Estimated by a model fitted to DFT

{"compound": "bixbyite In2O3", "space_group": "Ia-3", "system": "S on O's site next to interstitial Na", "method": "surrogate HSE06", "remark": "shallow levels aren't counted", "transition level ε(5+/3+) measured from the VBM [eV]": 0.51}
{"compound": "C", "space_group": "Fd-3m", "system": "S on C's site next to interstitial Na", "method": "ML-predicted HSE06", "remark": "shallow levels aren't counted", "transition level ε(+/0) measured from the VBM [eV]": 3.59}